Surrogate-model predictions

## titanium dioxide (112) [I4$_1$/amd]/potassium magnesium hydride (110) stack
estimated r2SCAN+rVV10 results
separation work: 1.11 J m-2

## calcium orthostannate (010)/boron phosphide (111)B stack
estimated r2SCAN+rVV10 results
separation work: 2.73 J m-2

## copper diselenide (010)/ruthenium diantimonide (110) stack
estimated r2SCAN+rVV10 results
remark: this method failed a lab check: work of separation
separation work: 0.95 J m-2

## iridium(100)/FeAl$_6$(001) stack
estimated r2SCAN+rVV10 results
separation work: 6.09 J m-2

## I41md NbAs(001) on Fm-3m CaO(100)
estimated r2SCAN+rVV10 results
remark: this method failed a lab check: work of separation
separation work: 2.68 J m-2

## aluminum(111)/cubic carbon(100) stack
estimated r2SCAN+rVV10 results
remark: this method failed a lab check: work of separation
separation work: 3.22 J m-2

## Pm-3m RuAl(110) on I4/mcm Ta2B(211)
estimated r2SCAN+rVV10 results
separation work: 5.1 J m-2

## niobium(110) bonded to lanthanum indate (001)
estimated r2SCAN+rVV10 results
remark: this method failed a lab check: a work of adhesion's change between two substrates
ideal work of separation (W$_{sep}$): 3.57 J m-2